Surrogate-model predictions

* monoclinic HfO2 (space group P21/c), B on Hf's site next to In on Hf's site: surrogate HSE06 association energy (neutral defects, positive = bound) 1.3 eV
* GaP, Li(Ga)-H(i) pair: surrogate HSE06 association energy (neutral defects, positive = bound) 2.84 eV
* HfZrO4 (space group Pc, no. 7), Ca(Hf)-In(Zr) pair, an ordered alloy: surrogate HSE06 (remark: shallow levels aren't counted) trap level Et − Ev (1+/0) 0.63 eV
* Si, N(i)-Ni(i) pair: estimated HSE06 association energy (p-type limit, EF = Ev, positive = bound) 0.76 eV
* tungstenite (WS2) (space group P63/mmc, no. 194), B(W)-N(S) pair: ML-estimated HSE06 (remark: shallow levels aren't counted) trap level Et − Ev (2-/3-) 1.18 eV
* diamond-cubic C, As hopping between interstitial positions, charge state +1: surrogate r2SCAN migration barrier 4.11 eV
* hexagonal GeO2, Li(Ge)-Sr(Ge) pair: ML-estimated HSE06 (remark: shallow levels aren't counted) trap level Et − Ev (3-/5-) 4.65 eV
* beta-Ga2O3 (space group C2/m, no. 12), C(O)-Cr(i) pair: ML-predicted HSE06 (remark: shallow levels aren't counted) trap level Et − Ev (4+/2+) 1.68 eV